Estimates, from a fitted model

For each compound: ML-estimated band-gap energy [electron-volts]; ML-estimated thermal expansion coefficient [10⁻⁶/K]
Cs3B6O10F: 6.7 20.0
Ce2VNiO6: 0.9 11.7
Tl2Zn3S4: 2.5 15.5
Mn3Ti1.9Sc0.1O7: 2.4 8.6
Ba1.9Ca0.1C: 1.0 15.0
TbIn2.85Al0.15S6: 1.4 12.9
InP0.91Sb0.09: 1.1 4.8
Ca2MgTeO6: 4.3 10.4
SrInAg4As2P: 0.49 19.0
Zn4GeN4: 2.1 8.2
K2SrSiS4: 4.2 25.5
BaCu2SnTe4: 0.8 14.1
Tl3Hg2Ag3Te8: 0.29 18.2
Ge2Sb2Te4S (R-3m, #166): 0.64 17.9
AlI3F6: 2.6 26.7
Ge0.1Sb0.9RhTe: 0.44 9.7
Bi2Se0.7Mo0.3I2O11: 3.3 17.3
Li3.22Fe1.78TeO6: 2.4 15.9
RbMg2BCl2O3: 7.2 18.3
BaHfAg2Te4: 1.1 15.8
BaLi2Sn0.95Ge0.05Se4: 2.2 15.9
Sr1.99Cu0.01NiMoO6: 2.1 11.0
Y2CuPtO6: 1.9 7.8
SrNb2As2O11: 3.3 7.1